Approximate values from a learned model for materials that may not exist (not calculations):

crystal & functional & remark & Young's modulus [GPa] \\
\hline
amorphous Ga62Mg38 oxide & ML-r2SCAN+rVV10 & a learned potential made the glass & 116 \\
HfO$_2$-Al$_2$O$_3$-Ga$_2$O$_3$-Ta$_2$O$_5$ glass (molar ratio 58.2:17.7:12.8:11.3) & ML-r2SCAN+rVV10 & a learned potential made the glass & 134 \\